Crystal  Symmetry  Theory  E_form [eV/atom]
TiZn3Ni2Mo4  I4/mmm  ML-DFT (r2SCAN)  -0.1